Predictions of a model fitted to DFT for possibly hypothetical materials

When chromium(110) on a calcium fluoride (111) substrate is calculated with ML-r2SCAN+rVV10 with HSE06 band edges, the n-SBH is 3.03 eV.